Within ML-HSE06, the Ga<sub>Sn</sub> defect in Ga<sub>4</sub>SnO<sub>8</sub> in C2/m (remark: further charges may be stable) is found to have a trap level E<sub>t</sub> − E<sub>v</sub> (+/0) of 0.69 eV.